{"compound": "CdGa2Br2Cl6", "space_group": "P-3", "method": "ML-r²SCAN + spin-orbit coupling", "r²SCAN energy gap with spin-orbit interaction [eV]": 3.4}
{"compound": "Ag₁₂BaO₈Sr", "space_group": "No. 74", "method": "ML-r²SCAN + spin-orbit coupling", "r²SCAN energy gap with spin-orbit interaction [eV]": 1.0}
{"compound": "Ca₃GeSe₄", "space_group": "No. 25", "method": "ML-r²SCAN + spin-orbit coupling", "r²SCAN energy gap with spin-orbit interaction [eV]": 1.2}
{"compound": "Ca₃MoN₄", "space_group": "No. 97", "method": "ML-r²SCAN + spin-orbit coupling", "r²SCAN energy gap with spin-orbit interaction [eV]": 2.1}
{"compound": "Na3PbF7", "space_group": "Cm", "method": "ML-r²SCAN + spin-orbit coupling", "r²SCAN energy gap with spin-orbit interaction [eV]": 3.5}
{"compound": "MgSe₇Y₄", "space_group": "No. 8", "method": "ML-r²SCAN + spin-orbit coupling", "r²SCAN energy gap with spin-orbit interaction [eV]": 1.0}
{"compound": "O₈Pt₃Sn", "space_group": "No. 6", "method": "ML-r²SCAN + spin-orbit coupling", "r²SCAN energy gap with spin-orbit interaction [eV]": 1.2}
{"compound": "CsGa₉Rb₂", "space_group": "No. 119", "method": "ML-r²SCAN + spin-orbit coupling", "r²SCAN energy gap with spin-orbit interaction [eV]": 0.3}
{"compound": "C₁₄H₁₄Cl₂HgN₂O", "space_group": "No. 2", "method": "ML-r²SCAN + spin-orbit coupling", "r²SCAN energy gap with spin-orbit interaction [eV]": 2.4}
{"compound": "Cd₉Ga₂MgSe₆Te₇", "space_group": "No. 121", "method": "ML-r²SCAN + spin-orbit coupling", "r²SCAN energy gap with spin-orbit interaction [eV]": 1.0}
{"compound": "CdKO₉P₃", "space_group": "No. 62", "method": "ML-r²SCAN + spin-orbit coupling", "r²SCAN energy gap with spin-orbit interaction [eV]": 5.3}
{"compound": "Cl₆RbSnY", "space_group": "No. 149", "method": "ML-r²SCAN + spin-orbit coupling", "r²SCAN energy gap with spin-orbit interaction [eV]": 4.0}
{"compound": "CsRb2Zn3Bi3Te9", "space_group": "P-1", "method": "ML-r²SCAN + spin-orbit coupling", "r²SCAN energy gap with spin-orbit interaction [eV]": 0.7}
{"compound": "LaGa2BiO6", "space_group": "P-6m2", "method": "ML-r²SCAN + spin-orbit coupling", "r²SCAN energy gap with spin-orbit interaction [eV]": 2.9}
{"compound": "Ag₂O₁₁Ta₄", "space_group": "No. 9", "method": "ML-r²SCAN + spin-orbit coupling", "r²SCAN energy gap with spin-orbit interaction [eV]": 2.9}
{"compound": "BrH₇O₄Si₆", "space_group": "No. 4", "method": "ML-r²SCAN + spin-orbit coupling", "r²SCAN energy gap with spin-orbit interaction [eV]": 3.8}
{"compound": "Cl₂GeY₂", "space_group": "No. 164", "method": "ML-r²SCAN + spin-orbit coupling", "r²SCAN energy gap with spin-orbit interaction [eV]": 0.2}
{"compound": "Ba₂Ca₇F₁₈", "space_group": "No. 2", "method": "ML-r²SCAN + spin-orbit coupling", "r²SCAN energy gap with spin-orbit interaction [eV]": 7.6}
{"compound": "Al₂Ba₃LaO₈", "space_group": "No. 13", "method": "ML-r²SCAN + spin-orbit coupling", "r²SCAN energy gap with spin-orbit interaction [eV]": 1.1}
{"compound": "Br₁₉I₅PaRb₅Rh₃Se₃", "space_group": "No. 149", "method": "ML-r²SCAN + spin-orbit coupling", "r²SCAN energy gap with spin-orbit interaction [eV]": 0.5}
{"compound": "Ba₂S₄Sn", "space_group": "No. 62", "method": "ML-r²SCAN + spin-orbit coupling", "r²SCAN energy gap with spin-orbit interaction [eV]": 2.6}
{"compound": "KC₄HN₄F₂", "space_group": "No. 57", "method": "ML-r²SCAN + spin-orbit coupling", "r²SCAN energy gap with spin-orbit interaction [eV]": 4.2}
{"compound": "Ca₂H₁₀Mg₃", "space_group": "No. 12", "method": "ML-r²SCAN + spin-orbit coupling", "r²SCAN energy gap with spin-orbit interaction [eV]": 3.5}
{"compound": "TcGeSe", "space_group": "P21", "method": "ML-r²SCAN + spin-orbit coupling", "r²SCAN energy gap with spin-orbit interaction [eV]": 0.4}
{"compound": "AcClF₄I₂Pb₂", "space_group": "No. 99", "method": "ML-r²SCAN + spin-orbit coupling", "r²SCAN energy gap with spin-orbit interaction [eV]": 2.1}
{"compound": "Br₅Cs₂ORe", "space_group": "No. 107", "method": "ML-r²SCAN + spin-orbit coupling", "r²SCAN energy gap with spin-orbit interaction [eV]": 1.0}
{"compound": "As₄CdIn₂Sn", "space_group": "No. 121", "method": "ML-r²SCAN + spin-orbit coupling", "r²SCAN energy gap with spin-orbit interaction [eV]": 0.0}
{"compound": "Cu₂STe₂Zr", "space_group": "No. 12", "method": "ML-r²SCAN + spin-orbit coupling", "r²SCAN energy gap with spin-orbit interaction [eV]": 0.2}
{"compound": "C₆H₁₄N₈O₄I₂", "space_group": "No. 15", "method": "ML-r²SCAN + spin-orbit coupling", "r²SCAN energy gap with spin-orbit interaction [eV]": 3.6}
{"compound": "SrCa4(PO4)3F", "space_group": "P63", "method": "ML-r²SCAN + spin-orbit coupling", "r²SCAN energy gap with spin-orbit interaction [eV]": 6.3}
{"compound": "CsAuThTe3", "space_group": "Cmcm", "method": "ML-r²SCAN + spin-orbit coupling", "r²SCAN energy gap with spin-orbit interaction [eV]": 1.2}
{"compound": "Ge₂S₆SnSr", "space_group": "No. 15", "method": "ML-r²SCAN + spin-orbit coupling", "r²SCAN energy gap with spin-orbit interaction [eV]": 1.5}